At the ML-r2SCAN+rVV10 level, Cd1 Ge4 Te5 [No. 166] shows a vibrational free energy F_vib at T = 1000 K of -533 meV/atom.